Surrogate-model predictions

CuPd (110) on top of corundum-type Al2O3 (11−20) was studied in surrogate r²SCAN+rVV10 (remark: this method failed a lab check: a work of adhesion's change between two substrates), where its work of separation equals 1.35 J m⁻².